Machine-learning estimates, not calculations

ML-estimated r²SCAN+rVV10 gives hexagonal BaAg₅(0001)/hexagonal Nb₂GaC(0001) a work of separation of 3 J/m². ML-estimated r²SCAN+rVV10 predicts that Ca(111) on C(001) (diamond structure) (remark: this method failed its lab check) has a work of separation of 2.74 J/m². ML-estimated r²SCAN+rVV10 predicts that hexagonal NbB₂(0001)/cubic SrHg(111) has a work of separation of 2.42 J/m². ML-estimated r²SCAN+rVV10 gives C15 PrPt₂(111)/cubic Laves phase ZrW₂(111) a work of separation of 4.89 J/m². ML-estimated r²SCAN+rVV10 predicts that monoclinic TaTe₂(201̄)/trigonal Ti₃O(101̄1) has a work of separation of 1.96 J/m². ML-estimated r²SCAN+rVV10 gives I4/mcm W2B(211) on Cmcm LaRh(010) a work of separation of 2.84 J/m². ML-estimated r²SCAN+rVV10 predicts that cubic KZnF₃(100)/tetragonal PrOI(001) has a work of separation of 0.37 J/m². ML-estimated r²SCAN+rVV10 predicts that rhombohedral YOF(0001)/cubic Si(100) has a work of separation of 0.68 J/m². ML-estimated r²SCAN+rVV10 gives cubic CdSe(110)/monoclinic BaBiO₃(111) a work of separation of 0.77 J/m². ML-estimated r²SCAN+rVV10 predicts that orthorhombic Zr₃AlN(001)/trigonal Ta₂C(011̄1) has a work of separation of 3.53 J/m². ML-estimated r²SCAN+rVV10 gives Ca(001)/Co2Si-type Ni₂Si(100) (remark: this method has passed no lab check, and failed one on pairs that react) a work of separation of 2.48 J/m². ML-estimated r²SCAN+rVV10 gives cubic YMg(110)/cubic Fe(100) a work of separation of 3.14 J/m². ML-estimated r²SCAN+rVV10 predicts that B2 PrCd(111)/tetragonal YSi₂(001) has a work of separation of 2.22 J/m². ML-estimated r²SCAN+rVV10 gives Zr(0001)/Al-terminated 312 MAX-type Ti₃AlC₂(0001) (remark: this method has passed no lab check, and failed one on pairs that react) a work of separation of 3.48 J/m². ML-estimated r²SCAN+rVV10 gives P4/nmm CaHBr(001) on P-3m1 Mg3Sb2(0001) a work of separation of 0.25 J/m². ML-estimated r²SCAN+rVV10 predicts that fluorite-type DyH₂(111)/zircon-type NbBO₄(100) (remark: this method failed a lab check: work of separation) has a work of separation of 2.42 J/m². ML-estimated r²SCAN+rVV10 gives fcc Cu(111)/cubic NaBr(100) (remark: this method failed a lab check: work of separation) a work of separation of 0.36 J/m². ML-estimated r²SCAN+rVV10 predicts that trigonal ThCu₂P₂(0001)/tetragonal TlInSe₂(100) has a work of separation of 0.58 J/m². ML-estimated r²SCAN+rVV10 gives rhombohedral PtTe(0001)/orthorhombic GeF₂(101) (remark: this method failed a lab check: work of separation) a work of separation of 0.21 J/m². ML-estimated r²SCAN+rVV10 predicts that L12 TmIn₃(110)/monoclinic TaAs₂(101̄) has a work of separation of 1.68 J/m². ML-estimated r²SCAN+rVV10 predicts that orthorhombic YGe₃(021)/bcc Cr(110) has a work of separation of 2.75 J/m². ML-estimated r²SCAN+rVV10 predicts that face-centered cubic Au(100)/orthorhombic Pd₇Se₄(010) has a work of separation of 2.08 J/m². ML-estimated r²SCAN+rVV10 predicts that Pbam Ru5Si3(100) on Fm-3m Rh(111) has a work of separation of 4.62 J/m². ML-estimated r²SCAN+rVV10 gives Fe(110)/fluorite-type CoSi₂(110) (remark: this method has passed no lab check, and failed one on pairs that react) a work of separation of 4.02 J/m². ML-estimated r²SCAN+rVV10 predicts that cubic VN(100)/monoclinic Ni₃Sn₄(201̄) has a work of separation of 1.2 J/m². ML-estimated r²SCAN+rVV10 predicts that Im-3m Na(110) on P63/mcm Y5Si3(10-10) has a work of separation of 1 J/m². ML-estimated r²SCAN+rVV10 gives Pm-3m KMgF3(100) on I-42d ZnSiAs2(100) a work of separation of 0.24 J/m². ML-estimated r²SCAN+rVV10 predicts that orthorhombic CuSe₂(101)/tetragonal Bi₂OS₂(001) (remark: this method failed a lab check: work of separation) has a work of separation of 0.33 J/m². ML-estimated r²SCAN+rVV10 predicts that I41md TaP(103) on C2/c Ta2O5(110) (remark: this method failed a lab check: work of separation) has a work of separation of 0.92 J/m². ML-estimated r²SCAN+rVV10 predicts that cubic SrF₂(111)/tetragonal BaSe₃(100) has a work of separation of 0.47 J/m². ML-estimated r²SCAN+rVV10 predicts that Sr(111)/fluorite-type CaF₂(111) (remark: this method failed a lab check: a work of adhesion's change between two substrates) has a work of separation of 0.34 J/m². ML-estimated r²SCAN+rVV10 predicts that Pt(111) on Pd2Si(0001) (Fe2P structure) (remark: this method has passed no lab check, and failed one on pairs that react) has a work of separation of 3.52 J/m².